Values estimated by a neural network for materials that may not exist.

ML-r2SCAN+rVV10 with HSE06 band edges gives monolayer MoSSe (S side down) on ZrSiSe (remark: this method failed a lab check) an Ec − EF at the interface of 0.64 eV. ML-r2SCAN+rVV10 with HSE06 band edges predicts that 1L HfS2/ZrSiSe (remark: this method failed a lab check) has an Ec − EF at the interface of 0.29 eV. ML-r2SCAN+rVV10 with HSE06 band edges gives 1L PdS2/Mo(110) (remark: this method failed a lab check) an Ec − EF at the interface of 1.07 eV. ML-r2SCAN+rVV10 with HSE06 band edges predicts that monolayer h-BN on PtTe (remark: this method failed a lab check) has an Ec − EF at the interface of 3.58 eV. ML-r2SCAN+rVV10 with HSE06 band edges predicts that 1L α-In2Se3 (tetrahedral In down)/Cd(0001) (remark: this method failed a lab check) has an Ec − EF at the interface of 0.08 eV. ML-r2SCAN+rVV10 with HSE06 band edges predicts that monolayer α-In2Se3 (tetrahedral In down) on NbN(100) (remark: this method failed a lab check) has an Ec − EF at the interface of 0.00 eV. ML-r2SCAN+rVV10 with HSE06 band edges gives 1L PtS2/Al(100) (remark: this method failed a lab check) an Ec − EF at the interface of 1.09 eV. ML-r2SCAN+rVV10 with HSE06 band edges predicts that 1L MoSe2/Ir(111) (remark: this method failed a lab check) has an Ec − EF at the interface of 0.90 eV. ML-r2SCAN+rVV10 with HSE06 band edges predicts that 1L α-In2Se3 (tetrahedral In down)/Fe(110) (remark: this method failed a lab check) has an Ec − EF at the interface of 0.36 eV. ML-r2SCAN+rVV10 with HSE06 band edges gives 1L MoSe2/PdTe2 (remark: this method failed a lab check) an Ec − EF at the interface of 0.92 eV. ML-r2SCAN+rVV10 with HSE06 band edges predicts that 1L MoS2/TaS2 (remark: this method failed a lab check) has an Ec − EF at the interface of 1.71 eV. ML-r2SCAN+rVV10 with HSE06 band edges gives monolayer h-BN on Y(10-10) (remark: this method failed a lab check) an Ec − EF at the interface of 1.41 eV.